crystal & symmetry & method & cohesive energy (E_coh) [eV/atom] \\
\hline
La₂MgIr₃Al₄ & P-4m2 & ML-r2SCAN meta-GGA & 5.32 \\
La₆Pr₄Mn₄V₆Ge₁₅ & C2/m & ML-r2SCAN meta-GGA & 4.72 \\